Machine-learning estimates, not calculations

zinc-blende GaP in F-43m, F on P's site next to O on P's site
functional: ML-estimated HSE06
binding energy of the neutral pair: 0.94 eV

bulk 2H-MoS2, Ge_Mo-Ti_Mo complex
functional: ML-HSE06
binding energy of the neutral pair: 0.06 eV